ML estimates for materials that may not exist (not first-principles results):

When Co1 Cu1 Fe1 Ge4 La16 Rh1 (No. 59) is calculated with ML-DFT-r2SCAN, the total magnetic moment per atom is 0.00 Bohr magnetons per atom.

We ran ML-DFT-r2SCAN on Hf1 Nb1 Ti1 Zr1 (No. 216) and found that its total magnetic moment per atom is 0.00 Bohr magnetons per atom.

We ran ML-DFT-r2SCAN on As4 In1 Mo6 S2 Se2 (No. 146) and found that its total magnetic moment per atom is 0.00 Bohr magnetons per atom.

We ran ML-DFT-r2SCAN on Hf1 In1 Te3 Zn1 (No. 2) and found that its total magnetic moment per atom is 0.00 Bohr magnetons per atom.

When Ba3 O7 Zr2 (No. 139) is calculated with ML-r²SCAN+U, the total magnetic moment per atom is 0.00 Bohr magnetons per atom.

When F6 In1 Mn1 V1 (No. 143) is calculated with ML-r²SCAN+U+rVV10, the total magnetic moment per atom is 0.62 Bohr magnetons per atom.

We ran ML-DFT-r2SCAN on Na4SrN2 (Pnna) and found that its total magnetic moment per atom is 0.00 Bohr magnetons per atom.

When Ba1 Ir1 O6 Rh1 (No. 102) is calculated with ML-DFT-r2SCAN, the total magnetic moment per atom is 0.00 Bohr magnetons per atom.